Values estimated by a neural network for real and hypothetical materials.

At the ML-r2SCAN+U level, triclinic WFeV3Ti3O10 (P-1, No. 2) shows an electron effective mass of 6 m_e. At the ML-r²SCAN level, tetragonal ZnHfLi2Br4F4 (I-4, No. 82) shows an electron effective mass of 4 m_e.